Properties predicted by machine learning (not simulated directly)

film of TiAl(101) on CoSi(001)
functional: ML-r²SCAN+rVV10
remark: this method failed a lab check
W_sep: 3.69 J/m^2

film of AgMg(110) on VC(110)
functional: ML-r²SCAN+rVV10
remark: this method failed a lab check
W_sep: 2.83 J/m^2

film of Ti(0001) on Ti-terminated Ti2SnC(0001)
functional: ML-r²SCAN+rVV10
remark: this method failed a lab check
W_sep: 4.37 J/m^2

film of Re(0001) on PdCoO2(01−11)
functional: ML-r²SCAN+rVV10
remark: this method failed a lab check
W_sep: 3.10 J/m^2

film of Sr(001) on Ta2Si(101)
functional: ML-r²SCAN+rVV10
remark: this method failed a lab check
W_sep: 1.82 J/m^2

film of CoAl(110) on Pt2Si(112)
functional: ML-r²SCAN+rVV10
remark: this method failed a lab check
W_sep: 3.54 J/m^2

film of CoAl(110) on NaCl(001)
functional: ML-r²SCAN+rVV10
remark: this method failed a lab check
W_sep: 0.30 J/m^2

film of Pb(111) on TaC(110)
functional: ML-r²SCAN+rVV10
remark: this method failed a lab check
W_sep: 2.16 J/m^2

film of Au(111) on N-terminated Ti3AlN(001)
functional: ML-r²SCAN+rVV10
remark: this method failed a lab check
W_sep: 2.62 J/m^2

CuZn(110) on Li-ended LiAlO2(101) (γ-LiAlO2 structure)
functional: ML-r²SCAN+rVV10
remark: this method failed a lab check
W_sep: 0.62 J/m^2

film of Ni(001) on HfSi2(101)
functional: ML-r²SCAN+rVV10
remark: this method failed a lab check
W_sep: 4.29 J/m^2

film of Fe(110) on LiGaO2(100)
functional: ML-r²SCAN+rVV10
remark: this method failed a lab check
W_sep: 2.29 J/m^2

film of CoAl(110) on Si-terminated Mo3Si(110)
functional: ML-r²SCAN+rVV10
remark: this method failed a lab check
W_sep: 3.61 J/m^2

film of Mo(110) on WSi2(101)
functional: ML-r²SCAN+rVV10
remark: this method failed a lab check
W_sep: 4.53 J/m^2

film of Cr(110) on CeO2(111)
functional: ML-r²SCAN+rVV10
remark: this method failed a lab check
W_sep: 2.57 J/m^2

film of Mg(0001) on WB(112)
functional: ML-r²SCAN+rVV10
remark: this method failed a lab check
W_sep: 2.36 J/m^2

film of CuZn(110) on Si-terminated Mo3Si(110)
functional: ML-r²SCAN+rVV10
remark: this method failed a lab check
W_sep: 2.88 J/m^2

film of AgMg(110) on WO2(100)
functional: ML-r²SCAN+rVV10
remark: this method failed a lab check
W_sep: 1.67 J/m^2

film of CuAu(101) on AlN(11−20)
functional: ML-r²SCAN+rVV10
remark: this method failed a lab check
W_sep: 1.62 J/m^2

film of K(110) on LiCl(001)
functional: ML-r²SCAN+rVV10
remark: this method failed a lab check
W_sep: 0.19 J/m^2

film of Pd(001) on Ta-terminated tungsten carbide-type TaN(10−11)
functional: ML-r²SCAN+rVV10
remark: this method failed a lab check
W_sep: 5.10 J/m^2

film of Cu3Au(111) on Si2N2O(110)
functional: ML-r²SCAN+rVV10
remark: this method failed a lab check
W_sep: 1.55 J/m^2

NiAl(110) on YF3(010) (β-YF3 structure)
functional: ML-r²SCAN+rVV10
remark: this method failed a lab check
W_sep: 0.35 J/m^2

film of Zr(0001) on PdSi(111)
functional: ML-r²SCAN+rVV10
remark: this method failed a lab check
W_sep: 3.94 J/m^2